Estimates, from a fitted model

Columns: ML-estimated volume per atom [Å³]; ML-estimated thermal conductivity [W/(m K)]; ML-estimated Debye temperature [kelvins]; ML-estimated formation enthalpy [eV/atom]
RbNbTe3 | 33.5 0.89 140 -0.72
Ba2Cd0.03Zn0.97N2 | 22.5 1.57 240 -0.59
Pr3SbO7 (space group No. 63) | 14.40 1.64 430 -3.2
CaMoCl4O6 | 19.10 1.74 220 -1.3
Mg2GePt | 17.35 34.4 330 -0.63
K2TiSb2O8 | 14.82 1.86 390 -2.2
Bi2Ni | 23.3 17.7 160 -0.02
MgCuGe (space group No. 216) | 16.76 76 370 -0.19
KLu0.4Cr0.6S2 | 22.4 1.62 290 -1.5
Rb3TbCl6 | 34.9 0.86 160 -2.4
KZr2YO6 | 13.65 3.03 560 -3.6
Hf0.1Ti0.9Se2 | 22.0 3.03 230 -1.2
NdSe4P | 27.1 1.30 200 -1.0
Rb4Co3F10 | 15.12 2.50 360 -2.7
HgH12C2N6Cl4 | 12.01 0.90 210 -0.27
SrTi(BO3)2 (space group No. 148) | 11.09 5.4 540 -3.1
RbHgPO4 | 15.77 1.36 240 -2.0
Ba5VN5 | 21.8 1.47 220 -1.0
PrI3H8O7 | 14.37 0.99 220 -1.2
PtN2S2O8F2 | 15.02 1.86 210 -0.9
K2LiAg3C6N6 | 20.3 1.28 190 0.04
C5.97Ag0.03H3ONClF3 | 12.03 1.78 210 -0.51
Cs2RuBr6 | 33.7 0.56 110 -1.2
Sm5Ge16Pd10 (space group No. 216) | 18.22 8.1 290 -0.68